Neural-network predictions for real and hypothetical materials (not simulated directly):

Task: estimate the ML-r2SCAN+rVV10 result for Li3Ca2In3Te8 in P-4.
Answer: vibrational free energy F_vib at T = 100 K 17.1 meV/atom

Q: What does ML-r²SCAN give for cubic NiCuZr₂ in Fm3̄m?
A: The net magnetization is 0.001 μ_B/atom.

Task: estimate the ML-r2SCAN+U shifted to the HSE06 gap result for triclinic TlMg₂TeO₆ in P1.
Answer: Δn(λ → ∞) 0.123

Q: What does ML-r²SCAN give for tetragonal Zn₂AlLa₃ in P4/mmm?
A: The spectral position of the reflectivity minimum is 616 nm.

Q: What does ML-r2SCAN+rVV10 give for amorphous B48Zn33Mg19 oxide (remark: a learned potential made the glass)?
A: The avg. CN of cations is 3.90.

Q: What does ML-r²SCAN give for rhombohedral Au₂Pt₁₅La₂ in R3̄m?
A: The ρλ product along the best axis is 12.2 ×10⁻¹⁶ Ω m².

Q: What does ML-r2SCAN+U give for trigonal NiMgBaCl₆ in P3̄1c (absolute temperature 300 K)?
A: The median group velocity of heat-carrying phonons is 1.98 km/s.

Q: What does ML-r²SCAN give for Ca4Al3Si4Ag14Os15 in P-3m1?
A: The elastic stiffness constant C44 is 33.8 GPa.

Task: estimate the ML-r²SCAN result for Zn3HoAlO6 in R3m (at 300 K).
Answer: median group velocity of heat-carrying phonons 2.79 km/s

Task: estimate the ML-r²SCAN result for tetragonal ZnLa₈ in I4/mmm.
Answer: spectral width of the indefinite-permittivity range 0.000 eV

Task: estimate the ML-r2SCAN+U result for triclinic KZrSr₂O₆ in P1̄.
Answer: net magnetization 0.009 μ_B/atom

Task: estimate the ML-r2SCAN+rVV10 with HSE06 band edges result for TaN(112̄0) (P6̄2m) on a loellingite FeAs₂(101) substrate (remark: this method failed a lab check).
Answer: EF − Ev at the interface 0.73 eV

Q: What does ML-r²SCAN give for LaRhGa in Pnma?
A: The L* value is 77.1.

Task: estimate the ML-r²SCAN result for rhombohedral Zn₆NiPdBa₂ in R3̄m.
Answer: Young's modulus of elasticity 55 GPa

Q: What does ML-r²SCAN give for a neutral Si vacancy in Fe39Si9P3Rh13 in P4/mmm (Si-rich)?
A: The net magnetic moment change Δμ is 1.79 μB.

Q: What does ML-r2SCAN+U give for orthorhombic NiSbAsO₄ in Pmc2₁?
A: The largest phonon frequency in the Brillouin zone is 809 cm^-1.